According to ML-r²SCAN, the a-SiO2/a-HfO2 heterostructure with a ternary oxide interlayer of 75 cation% La and 25 cation% Ti (remark: a learned potential made the glass; this method failed a lab check; the HfO2 is largely crystalline) has a change in threshold voltage of -0.496 V.
According to ML-r²SCAN, the a-SiO2/a-HfO2 heterostructure with a ternary oxide interlayer of 50 cation% B and 50 cation% Pm (remark: a learned potential made the glass; this method failed a lab check; the HfO2 is largely crystalline) has a change in threshold voltage of -0.371 V.
According to ML-r²SCAN, the a-SiO2/a-HfO2 heterostructure with a ternary oxide interlayer of 75 cation% Ti and 25 cation% Lu (remark: a learned potential made the glass; this method failed a lab check; the HfO2 is largely crystalline) has a change in threshold voltage of -0.063 V.
According to ML-r²SCAN, amorphous SiO2/HfO2 with an oxide layer of 50% Sn and 50% Sr (remark: a learned potential made the glass; this method failed a lab check; the HfO2 is largely crystalline) has a change in threshold voltage of -0.634 V.